- GaDy3O6 (Cmc21): ML-r2SCAN enthalpy of formation -3.48 eV atom⁻¹
- InMg2AgSe4 (Cm): ML-r2SCAN enthalpy of formation -0.96 eV atom⁻¹
- La2YZnO (P4/mmm): ML-r2SCAN enthalpy of formation -1.35 eV atom⁻¹
- Al3ZnMg8Au4Te16 (I4/mmm): ML-r2SCAN enthalpy of formation -0.64 eV atom⁻¹
- Cu5In5Ti3Zr5Hf2 (Cm): ML-r2SCAN enthalpy of formation -0.27 eV atom⁻¹
- Ga3Re3SnGe2O19 (Cc): ML-r2SCAN enthalpy of formation -1.81 eV atom⁻¹
- GaDyO3 (Ia-3): ML-r2SCAN enthalpy of formation -2.99 eV atom⁻¹
- V4Ta2O9 (P-1): ML-r2SCAN+U enthalpy of formation -2.68 eV atom⁻¹
- PdCu10Zn10Hf (P3): ML-r2SCAN enthalpy of formation -0.12 eV atom⁻¹
- Ni4SrP3 (P4/mmm): ML-r2SCAN enthalpy of formation -0.71 eV atom⁻¹
- TaNb2Rh (P42/mmc): ML-r2SCAN enthalpy of formation -0.34 eV atom⁻¹
- MgO2H2 (P212121): ML-r2SCAN enthalpy of formation -1.86 eV atom⁻¹